Estimated by a model fitted to DFT

Task: estimate the ML-r²SCAN+rVV10 result for MgPd(110) [Pm-3m] on top of Cs(100) [Im-3m].
Answer: ideal work of separation (W_sep) 0.79 J m⁻²

Task: estimate the ML-r²SCAN+rVV10 result for Fm-3m Co2FeAl(111) on P63/mmc Ti3AlC2(0001).
Answer: ideal work of separation (W_sep) 4.59 J m⁻²

Q: What does ML-r²SCAN+rVV10 give for ZrGe2(010) [Cmcm] on top of K2Se3(010) [Cmc21] (remark: this method failed a lab check: work of separation)?
A: The ideal work of separation (W_sep) is 1.89 J m⁻².

Q: What does ML-r²SCAN+rVV10 give for Pm-3m SrTl(110) on Fm-3m Rb2S(110) (remark: this method failed a lab check: work of separation)?
A: The ideal work of separation (W_sep) is 0.79 J m⁻².

Task: estimate the ML-r²SCAN+rVV10 result for IrO2(100) [P42/mnm] on top of TmIn3(100) [Pm-3m].
Answer: ideal work of separation (W_sep) 3.87 J m⁻²

Q: What does ML-r²SCAN+rVV10 give for the interface between Ga(010) and ZnF2(100) (rutile type) (remark: this method has passed no lab check, and failed one on pairs that react)?
A: The separation work is 1.05 J m⁻².

Task: estimate the ML-r²SCAN+rVV10 result for BaMg2P2(0001) [P-3m1] on top of GaN(0001)A [P63mc].
Answer: ideal work of separation (W_sep) 2.16 J m⁻²

Task: estimate the ML-r²SCAN+rVV10 result for P6/mmm HfB2(0001) on P-3m1 PtSe2(0001).
Answer: ideal work of separation (W_sep) 2.55 J m⁻²

Q: What does ML-r²SCAN+rVV10 give for Nb(110) [Im-3m] on top of Hf(0001) [P63/mmc]?
A: The ideal work of separation (W_sep) is 4.18 J m⁻².

Task: estimate the ML-r²SCAN+rVV10 result for ScTaO4(010) [P2/c] on top of InTaO4(010) [P2/c].
Answer: ideal work of separation (W_sep) 2.19 J m⁻²

Q: What does ML-r²SCAN+rVV10 give for GeO2(10-10) [P3121] on top of PbO(100) [Pbcm]?
A: The ideal work of separation (W_sep) is 0.84 J m⁻².

Task: estimate the ML-r²SCAN+rVV10 result for P-62m Pd2Si(0001) on P63/mmc Co(0001).
Answer: ideal work of separation (W_sep) 3.54 J m⁻²